These calculated values have been blurred a little, so none is exact.

Approximate HSE06 predicts the binding energy (positive if they attract) (Fermi level at mid-gap) for As on a lattice site adjacent to B on a lattice site in elemental silicon to be about 0.70 eV.
The conduction offset (film less substrate) for a film of cubic PbTiO3(100) on orthorhombic SrZrO3(010), according to approximate r2SCAN+rVV10 with HSE06 band edges, is about -1.42 eV.
Our approximate r2SCAN estimate of the free energy of segregation to grain boundaries for Ti solute in Ru at 650 K is about -0.01 eV.
Method: approximate r2SCAN; property: segregation energy per defect; structure: the C-decorated Σ7(123) GB in Cu (interstitial position 2); value: about -1.4 eV.
The approximate HSE06 metastable transition level below conduction band (-1/-2) for Si on Al's site next to a vacancy of Al in rhombohedral LaAlO3 (R-3c) is about 4.3 eV.
We report the approximate r2SCAN upper bound on the migration barrier (in all three dimensions) for diffusion of O-site C via O vacancies in wurtzite beryllia (q = 0) as about 3.8 eV.
Note that the approximate HSE06 metastable transition level above valence band (0/-1) for F replacing O adjacent to N replacing O in zirconium orthosilicate (I4_1/amd) is 6.17 eV.
According to approximate r2SCAN, the top of the highest hop in which the guest moves for Ti migration by the vacancy mechanism in Pt (Fm-3m, fcc, on Pt's site, paired with a vacancy of Pt) (remark: The lowest form has the vacancy as far from the guest as the definition allows, so they may repel, and be kept together only by the definition) equals 1.68 eV.
With the approximate HSE06 functional, the metastable transition level below conduction band (0/-1) for S replacing O adjacent to a native O interstitial in alpha-quartz silicon dioxide (P3_221) works out to about 2.47 eV.
